Neural-network predictions for known or invented materials (not first-principles results).

MgNb3Ir3Au2S14 (C222) by ML-DFT (r2SCAN) -> hole effective mass mp* 1.5 m0
Mn3O16Se2Ti3 (No. 143) by ML-r2SCAN+U -> hole effective mass mp* 11 m0
OsRh2 (I4/mmm) by ML-DFT (r2SCAN) -> bulk modulus B 327 GPa
Pd2SbTe3 (Pm) by ML-DFT (r2SCAN) -> Drude plasma frequency 4.2 eV
La0.51Al0.41Si0.08O1.54 glass by ML-DFT (r2SCAN) (remark: a learned potential made the glass) -> formation energy per atom (ΔEf) -3.4 eV/atom
ZrGe–AlGaN2 (10-10) interface by ML-DFT (r2SCAN) -> specific interfacial energy 1.0 J m⁻²
Au2BaSiTe4 (No. 23), temperature: 300 K by ML-r2SCAN+rVV10 -> monoisotopic lattice thermal conductivity 0.6 W m⁻¹ K⁻¹
Cs2I4Pd (No. 139) by ML-r2SCAN+rVV10 -> hole effective mass mp* 2.8 m0
PtCoO2 (01−12) (delafossite structure)–Sb (0001) interface by ML-r2SCAN+rVV10 (remark: this method failed a lab check) -> ideal work of separation (W_sep) 1.0 J m⁻²
Br6ITcTl (No. 148) by ML-r2SCAN+rVV10 -> CBM effective mass 3 m0
As2Fe5Ga4InSb8(101) (No. 3) by ML-DFT (r2SCAN) -> surface energy 0.6 J m⁻²
SrCN2 (R-3m), P on N's site by ML-r2SCAN with HSE06 band edges (remark: further charges may be stable) -> charge-state transition level (+/0) referenced to the VBM 0.8 eV